tin(IV) nitride [I4̄3d], (110) surface, from the bulk band edges / ML-HSE06 hybrid DFT / ionization energy 6.3 eV
strontium palladium hydride Sr₂PdH₄ [I4/mmm] / ML-r2SCAN meta-GGA / static dielectric constant 14
Al (100) [Fm3̄m]/SrSe (100) [Fm3̄m] interface, lattice match 2 / ML-r2SCAN+rVV10 with HSE06 band edges (remark: this method failed a lab check) / electron barrier 1.2 eV
vanadium carbide V₈C [P4₂/mnm], (110) surface / ML-RPBE / adsorption energy of N by RPBE -2.5 eV
Fe₂Ir₇Rh₇ intermetallic [Fm3̄m] / ML-r2SCAN meta-GGA / shear modulus 174 GPa
InP (100) [F4̄3m] covered by HoHg (100) [Pm3̄m], lattice match 2 / ML-r2SCAN+rVV10 (remark: this method failed a lab check) / work of separation 3.1 J/m²
Immm Rb2PtS2(011) on Pa-3 ZnSe2(110) / ML-r2SCAN+rVV10 with HSE06 band edges / valence offset (film less substrate) 0.5 eV
LuPd2Cu [Fm-3m] / ML-r2SCAN meta-GGA (remark: without LO-TO splitting) / highest zone-center phonon frequency 170 cm-1
LaNdH₁₂C₁₀O₁₄ [P1̄] / ML-HSE06 hybrid DFT (remark: 4f levels left out) / estimated band gap 4.6 eV
barium gallium antimonide BaGaSb₃ [Cc], (101) surface / ML-r2SCAN meta-GGA / ionization energy 4.1 eV
magnesium scandium gallium oxide MgSc₂Ga₂O₇ [P6₃] / ML-r2SCAN meta-GGA / hole mass 4 m_e
amorphous Te₀.₆Al₀.₄Ox / ML-r2SCAN+rVV10 (remark: a learned potential made the glass) / Young's modulus 59 GPa
Ti₂N/c-BN (001) stack / ML-r2SCAN meta-GGA / interface energy 2.6 J/m²
Sr3Sc2O6 [I4/mmm], N on O's site / ML-HSE06 hybrid DFT (remark: further charges may be stable) / transition level above valence band (0/-1) 1.7 eV
TaSi₂ (101̄0) [P6₄22]/Cu₂SiSe₃ (010) [Cc] interface / ML-r2SCAN+rVV10 with HSE06 band edges (remark: this method failed a lab check) / electron barrier 0.8 eV
tohdite (Al₅HO₈) / ML-r2SCAN meta-GGA / hole mass 4 m_e
strontium zinc tin oxide SrZnSn₂O₆ [R3] / ML-r2SCAN, quasi-harmonic to first order / mean linear thermal expansion at 300 K by r2SCAN 8 10⁻⁶/K
C₂DyKO₆ [C2/c] / ML-r2SCANh / electronic permittivity 2.6
Tb₃Ga₅Zn intermetallic [Cmcm] / ML-r2SCAN meta-GGA / formation energy -0.7 eV/atom
Ag₂Fe₂GeS₂Te₄Zn [P4mm], neutral point defect Va_Te, tellurium-rich environment / ML-r2SCAN+rVV10 / formation energy 1.7 eV
MgSe/In₀.₅Al₀.₀₆₂₅Ga₀.₄₃₇₅As interface, (001) orientation, at the in-plane lattice constant of In₀.₁₅Ga₀.₈₅As / ML-HSE06+SOC (remark: this method failed a lab check) / hole barrier from the first layer into the second -1.9 eV
Na₃Hg₄Sn₂ intermetallic [C2/m], (001) surface / ML-r2SCAN+rVV10 / work function 3.5 eV
CeSc₃Al₁₃Pd₃ intermetallic [P4/mmm] / ML-r2SCAN meta-GGA / formation energy -0.6 eV/atom
copper scandium indium oxide Cu₅Sc₃In₂O₁₀ [P1̄], neutral point defect Va_O, oxygen-rich environment / ML-r2SCAN meta-GGA / formation energy 4.5 eV